Surrogate-model predictions

With ML-HSE06, we obtain for Si_{Hf}-Ca_{Hf} in hafnium oxide in Pca2_1 (remark: shallow levels aren't counted) a transition level above valence band (-2/-4) of 5.42 eV.

With surrogate r2SCAN, we obtain for tantalum hopping between interstitial positions in 4H-silicon carbide in P6_3mc (net charge +4) a migration barrier of 2.06 eV.